Neural-network predictions for known or invented materials (not calculations)

Calculations on glassy Hf0.62W0.38O2.38 with ML-r²SCAN with HSE06's shift (remark: a learned potential made the glass; this method failed a lab check) yield an estimated Tauc bandgap Eg of 4.16 eV.